# Estimates from a network trained on simulations for possibly hypothetical materials (not first-principles results)

ML-r2SCAN+rVV10 run on Li₂Hf₂Ga₂Br₃Cl₉ (P4̄2m, tetragonal) finished: hole effective mass = 1.46 m0
ML-r2SCAN run on NdAlTeO₆ (P3̄1c, trigonal) finished: hole effective mass = 4.9 m0
ML-r2SCAN+rVV10 run on C₁₃H₁₃N₃O₃ (P1̄, triclinic) finished: hole effective mass = 8.7 m0
ML-r2SCAN run on BaLi₈Ta₂BeO₁₁ (P1, triclinic) finished: hole effective mass = 3.8 m0
ML-r2SCAN run on Mo₃SO₁₂ (P2₁2₁2₁, orthorhombic) finished: hole effective mass = 6.0 m0
ML-r2SCAN run on ScCd₂CuB₃O₉ (P4/nmm, tetragonal) finished: hole effective mass = 5.4 m0
ML-r2SCAN+U run on NdB3O6 (Pbcn) finished: hole effective mass = 2.80 m0
ML-r2SCAN+rVV10 run on C₂H₅N₄Cl (P2₁, monoclinic) finished: hole effective mass = 7.8 m0
ML-r2SCAN+rVV10 run on Nd₇S₆Cl₉ (P2/c, monoclinic) finished: hole effective mass = 1.63 m0
ML-r2SCAN run on Sr₈Hf₃TiSn₄O₂₄ (Fm3̄m, cubic) finished: hole effective mass = 2.02 m0
ML-HSE06 with spin-orbit coupling where it matters, averaged at 300 K, over all directions run on BaAu₃GaS₄ (Pbca, orthorhombic), carriers: both finished: average hole effective mass (HSE06) = 0.85 m0
ML-r2SCAN run on Y₂NBr₂F (Ibam, orthorhombic) finished: hole effective mass = 1.75 m0
ML-r2SCAN run on C32H28Co3N6O10 (P-1) finished: hole effective mass = 22.2 m0
ML-r2SCAN+rVV10 run on C24H24I2As2Si2 (P21) finished: hole effective mass = 6.3 m0
ML-r2SCAN+rVV10 run on C₃₄H₃₂Os₂O₄ (P1̄, triclinic) finished: hole effective mass = 18.0 m0
ML-r2SCAN+rVV10 run on K₂PaBr₆ (P2₁/c, monoclinic) finished: hole effective mass = 45 m0
ML-r2SCAN+rVV10 run on C₁₂H₁₂CuN₂O₂Sr (P1̄, triclinic) finished: hole effective mass = 16.2 m0
ML-r2SCAN run on Zn4In4SiGe3N12 (P-1) finished: hole effective mass = 1.50 m0
ML-r2SCAN+rVV10 run on Cs₂K₉Rb₃Ga₁₂Se₂₃ (C2/m, monoclinic) finished: hole effective mass = 3.6 m0
ML-r2SCAN+rVV10 run on Ge₉H₉NO₃S (P1̄, triclinic) finished: hole effective mass = 1.94 m0
ML-r2SCAN run on Ca₅Si₂P₆ (C2/c, monoclinic) finished: hole effective mass = 0.77 m0
ML-r2SCAN run on NaGaSiO₄ (R3c, rhombohedral) finished: hole effective mass = 7.3 m0
ML-r2SCAN+rVV10 run on Cs₂NbSCl₅ (I4mm, tetragonal) finished: hole effective mass = 2.58 m0
ML-r2SCAN run on Nb2O2(SO4)3 (Pna21) finished: hole effective mass = 22.3 m0